compound, symmetry, theory, remark, result
Ba2ScTaPb2O8, "P2, monoclinic", ML-r2SCAN, -, arithmetic mean of the phonon frequencies 265 cm^-1
RuAl(110) on Ta-ended Ta2B(001) (CuAl2 structure), -, ML-r2SCAN+rVV10, this method failed a lab check, work of adhesion (capped at twice the metal surface energy) 5.2 J/m²
Lu2W2O7, "I4_1/a, tetragonal", ML-r2SCAN+U, -, mn* parallel to the (001) plane 1.62 mₑ
Fm-3m Ir2P(100) on Fm-3m TiP(100), -, ML-r2SCAN+rVV10, -, ΔΦ (Ir2P relative to TiP) 1.18 eV